Sc2SiO5 in C2/c; ML-HSE06 hybrid DFT; high-frequency dielectric constant ε$_∞$: 3.32
CaFe2TiO6 in R3; ML-r2SCAN meta-GGA; high-frequency dielectric constant ε$_∞$: 5.91
SrCoB$_2$O$_5$ in I4cm, No. 108; ML-HSE06 hybrid DFT; high-frequency dielectric constant ε$_∞$: 2.96
Li$_2$HfF$_6$ in P-31m, No. 162; ML-r2SCAN meta-GGA; high-frequency dielectric constant ε$_∞$: 2.21
RbCaF3 in Pm-3m; ML-r2SCAN meta-GGA; high-frequency dielectric constant ε$_∞$: 2.05
YSeF in P4/nmm, No. 129; ML-HSE06 hybrid DFT; high-frequency dielectric constant ε$_∞$: 5.81
CsAcSiSe4 in P21/m; ML-r2SCAN meta-GGA; optical dielectric constant calculated with r2SCAN: 4.71
Pu$_3$SBr$_7$ in Cm, No. 8; ML-HSE06 hybrid DFT; high-frequency dielectric constant ε$_∞$: 4.11